Estimates, from a fitted model

For each compound: ML-estimated lattice constant a [Å]; ML-estimated volume per atom [Å³]; ML-estimated Debye temperature [K]; ML-estimated formation enthalpy [eV/atom]; ML-estimated shear modulus [gigapascals]
P6₃/mcm CuI₃ = 7.5 36 123 -0.17 7.0
Fd-3m Fe0.22Cu0.78Al2O4 = 8.4 9.5 691 -2.8 90
I4̄3d Ce₃Bi₄Ir₃ = 9.6 24 204 -0.74 43
P-62m SrCaAs2 = 8.1 28 270 -1.2 26
P4/nmm YbCu0.5K0.5As2 = 4.30 23 213 -0.9 25
I4/mmm NdSi₂Os₂ = 4.13 17.1 326 -0.70 90
I4/mmm Nd₂Fe₂O₃S₂ = 4.03 15.6 335 -2.3 49
P321 BrH4Al(PO4)2 = 9.0 12.2 383 -2.0 20
P3̄m1 CsTa₃Ti₂O₁₂ = 6.14 14.2 390 -3.1 65
I4̄2m Na₂CaGeO₄ = 6.4 13.8 420 -2.4 29
F4̄3m HgSe₀.₇Te₀.₃ = 6.28 30 145 -0.20 15
Fm3̄m Mo₀.₂₁Pd₀.₇₉ = 5.45 14.6 327 -0.09 78
P4/mbm La2AlCu2 = 7.7 23 216 -0.29 21
I4̄2d Cu₀.₆₆InMn₀.₃₄Te₂ = 6.31 30 180 -0.36 17
I4/mmm Ca₀.₆₉₄La₀.₃₀₆Fe₀.₃Pd₀.₇As₂ = 6.8 20 266 -0.8 38
I4̄2d LiYS₀.₀₅O₁.₉₅ = 6.8 12.9 524 -3.2 58
P6₃/mmc ScReMg = 5.16 19.2 291 -0.21 46
P4₂/mnm DyNi₄S₂ = 7.3 14.1 366 -0.8 59
F-43m ZrCu4Au = 7.1 13.9 309 -0.26 67
Fm3̄m MnNiGeRu = 6.13 12.8 318 -0.34 65
P6₃ Er₀.₆Tm₂.₄Mg₀.₅SiS₇ = 10.0 21 299 -1.9 35
I4/mmm CaCu₂P₂ = 3.92 15.8 355 -0.67 49
R3̄ RbFeF₆ = 7.6 15.0 205 -2.2 9
I4₁32 La₃GaCd₃ = 10.5 28 192 -0.44 23